Formula  Symmetry  Functional  Heat of formation [eV atom⁻¹]
RuPoBr6  R-3  ML-r2SCAN+rVV10  -0.41
ScInAl2  P4/mmm  ML-r²SCAN  -0.41
Ho5Ga3  C2  ML-r²SCAN  -0.59
Ti2NbC3  P21  ML-r²SCAN  -0.87
Ta4Ti2V12C15  R-3m  ML-r²SCAN  -0.68
Ca3BC17  Amm2  ML-PBEsol  -0.11
LuMnRhO5  P-1  ML-r²SCAN  -2.24
LaMn2Al3CuPt2  P4/nmm  ML-r²SCAN  -0.75
Zr6Sb2As  Amm2  ML-r²SCAN  -0.81
NiMnTe4  Cm  ML-r2SCAN+rVV10  -0.27
Te6As4Pb5S30  Fdd2  ML-r2SCAN+rVV10  -0.19
MgIn2SnAs4  I-42m  ML-r²SCAN  -0.40
Fe7Co12Si5  C2/m  ML-r²SCAN  -0.34
ZnCr9Ru4Pt4  C2/m  ML-r²SCAN  -0.13
Cs3IBr2  P-3m1  ML-r2SCAN+rVV10  -1.94
BHf3Se6  R-3  ML-r²SCAN  -1.22